Output of a DFT surrogate for possibly hypothetical materials (not simulated directly):

When O on N's site in Mg4P6N12S (I-43m) is calculated with ML-HSE06 (remark: further charges may be stable), the E(+/0) - E_VBM is 4.0 eV.

When P42/mnm TiO2(101) on Pm-3m K3OI(100) is calculated with ML-r2SCAN+rVV10 with HSE06 band edges, the VBM of the film relative to the substrate is -0.7 eV.

We ran ML-r2SCAN+rVV10 on the (110) face of Rb2InAlTe4 (No. 82) and found that its E_surf is 0.4 J/m².

We ran ML-r2SCAN+rVV10 on melt-quenched amorphous S0.96Sb0.04 (remark: a learned potential made the glass) and found that its energy of formation from the elements is 0.0 eV per atom.

We ran ML-r2SCAN+rVV10 on melt-quenched amorphous germanium zirconium oxide (Zr/(Ge+Zr) = 0.11) (remark: a learned potential made the glass) and found that its energy of formation from the elements is -1.9 eV per atom.

We ran ML-r2SCAN on K3GdV2O8 (P21/m) and found that its effective mass of holes is 9 m0.

We ran ML-r2SCAN on Cu2YS4 (No. 25) and found that its bulk elastic modulus is 74 GPa.

When Y2MnCr4InSe9 (No. 65) is calculated with ML-HSE06, the estimated electronic band gap is 0.0 eV.

We ran ML-r2SCAN+rVV10 with HSE06 band edges on an yttrium vacancy defect (VY) in DyYSe3 (No. 63) (growth conditions giving the lowest defect formation energy) (remark: further charges may be stable) and found that its defect formation energy with EF halfway between the VBM and CBM is 1.9 eV.

We ran ML-r2SCAN on Ca2MnZn4Ni5Ir (Imm2) and found that its bulk elastic modulus is 112 GPa.

When melt-quenched amorphous Si0.74Ge0.17Sr0.09Ox is calculated with ML-r2SCAN+rVV10 (remark: a learned potential made the glass), the energy of formation from the elements is -2.8 eV per atom.

When Sr2CrAsO6 (No. 12) is calculated with ML-r2SCAN+U and HSE06, the ion-clamped dielectric constant is 4.2.

We ran ML-r2SCAN on a neutral calcium vacancy defect (VCa) in BaCa2MgSi2O8 (No. 164) (in the calcium-rich limit) and found that its ΔEf is 9.9 eV.

We ran ML-r2SCAN+rVV10 on P15H17TiN5O (No. 4) and found that its estimated electronic band gap is 1.1 eV.

When YNi2 (111) on BaS (100) is calculated with ML-r2SCAN+rVV10 with HSE06 band edges (remark: this method failed a lab check), the electron Schottky barrier is 0.2 eV.

We ran ML-HSE06 on tantalum on the vanadium site (Ta_{V}) in vanadium pentoxide (No. 92) (remark: further charges may be stable) and found that its E(0/−) - E_VBM is 3.0 eV.